Estimates for ideal, clean interfaces

1. FeAl6(100)/Hf2Si(101): surrogate r2SCAN+rVV10 interface separation energy 3.53 J m-2
2. BaAu2O4(100)/RuAs2(010): surrogate r2SCAN+rVV10 interface separation energy 2.29 J m-2
3. Cr(110)/Sn-terminated SrSnO3(010) interface: surrogate r2SCAN+rVV10 (remark: this method failed a lab check: a work of adhesion's change between two substrates) work of interfacial separation per unit area 3.1 J m-2
4. P63/mmc LiO(10-12) on P42/mnm FeGa3(101): surrogate r2SCAN+rVV10 interface separation energy 3.22 J m-2